Estimates, from a fitted model

For each compound: ML-estimated temperature of fusion [kelvin]; ML-estimated incompressibility [GPa]
CaRb = 585 6.1
LaIn = 1456 49
AlTc$_3$P$_2$ = 1821 220
CaH (Pm-3m) = 1090 37
AuI$_3$ (R$\bar{3}$) = 502 13
NiEu (Pm$\bar{3}$m) = 1069 45
CuRu$_6$ = 2101 280
Ni$_3$Bi$_4$Se$_9$ = 1035 49
NdBr = 1390 37
ClNO (R3m) = 214 7.5
AlBa$_2$LiS$_4$ = 1712 46
HgBa$_2$Si$_2$S$_7$ = 1274 39
SiH$_3$Cl = 206 6.8
LaNaO$_2$ = 2023 78
DyAl$_5$H$_{18}$C$_9$ = 685 30
PrGaPd = 1363 80
LaCs$_2$Br$_5$ = 987 14
AuSc$_2$ = 1633 90
CuS$_2$Cl$_6$ = 353 11
Co2O3 = 1777 240
Pb$_2$Ir$_{0.8}$Ru$_{0.2}$S$_4$ = 1103 42
FeTi$_6$Zr$_5$ = 1443 100
K$_{0.19}$Cs$_{0.81}$Cl (Fm$\bar{3}$m) = 906 17
CuLi$_2$ = 594 28
SrLuAgSe3 = 1512 52
InNi3Cl9 = 836 24
As$_2$CuZn$_3$ = 1057 69
Sr3In6Sn2Se16 = 1136 33
FeCaCl$_4$ = 866 25
Ca2Mg3Ga9 (Cmcm) = 973 56
F$_6$K$_3$Pr = 1280 34
NdTl$_3$Cl$_6$ = 755 23